Q: What does ML-r2SCAN+rVV10 with HSE06 band edges give for Au(111) bonded to Ca-terminated CaSnO3(010)?
A: The E_c − E_F at the interface is 1.62 eV.

Task: estimate the ML-DFT (r2SCAN) result for Ta0.37Ca0.37Si0.26O1.815 glass (remark: a learned potential made the glass).
Answer: static relative permittivity ε_r 12.0

Task: estimate the ML-r2SCAN+rVV10 with HSE06 band edges result for Mo(110) bonded to AlN(11−20).
Answer: E_c − E_F at the interface 2.68 eV

Task: estimate the ML-DFT (r2SCAN) result for KBa2PaO5 (space group Immm).
Answer: shear modulus 30.6 GPa

Q: What does ML-DFT (r2SCAN) give for the (101) surface of LiGe3BrO6 (space group I4mm) (from the bulk band edges)?
A: The ionization energy is 7.62 eV.

Task: estimate the ML-r2SCAN with HSE06 band edges result for As on Cs's site in Cs2AgVSe2S2 (space group Fdd2) (remark: further charges may be stable).
Answer: (-/0) thermodynamic transition level above the valence band edge 1.76 eV

Task: estimate the ML-r2SCAN+rVV10 with HSE06 band edges result for the Cu2CdGeTe4(001)/Ag2SiS3(001) heterojunction.
Answer: valence band offset ΔE_v (positive if lower in Ag2SiS3) 1.11 eV

Task: estimate the ML-r2SCAN+rVV10 result for KLiSiCl6 (space group P-31c).
Answer: CBM effective mass 1.57 m_0

Task: estimate the ML-r2SCAN with HSE06 band edges result for a W dopant on a Ta site (W_Ta) in monoclinic K1 S4 Ta1 (space group C2/c) (defect formation energy minimized over growth conditions) (remark: further charges may be stable).
Answer: defect formation energy with E_F halfway between the VBM and CBM 0.90 eV

Q: What does ML-r2SCAN and HSE06 give for PbTiF6 (space group R-3)?
A: The ion-clamped dielectric constant is 2.68.

Q: What does ML-DFT (r2SCAN) give for rhombohedral Ir2 Sr3 (space group R-3)?
A: The ρ(300 K) is 77 μΩ·cm.

Q: What does ML-HSE06 with spin–orbit coupling give for AlAs/AlAsSb (Sb fraction 0.5) grown on InP(110) (remark: this method failed a lab check)?
A: The conduction band offset ΔE_c (positive if lower in AlAs) is 0.14 eV.

Q: What does ML-r2SCAN+rVV10 give for the Sc2C(01-11)/CuGaSe2(101) interface (remark: this method failed a lab check)?
A: The ideal work of separation (W_sep) is 1.90 J m-2.

Task: estimate the ML-r2SCAN+rVV10 with HSE06 band edges result for 6H SiC(10-10) contacted by TiAl(101) (remark: this method failed a lab check).
Answer: E_c − E_F at the interface 1.29 eV

Task: estimate the ML-r2SCAN+rVV10 result for the Li2Se(110)/CuRhO2(11-20) interface (remark: this method failed a lab check).
Answer: ideal work of separation (W_sep) 1.49 J m-2

Task: estimate the ML-DFT (r2SCAN) result for orthorhombic K6 S2 Se1(310) surface (space group Immm).
Answer: E_surf 0.25 J m-2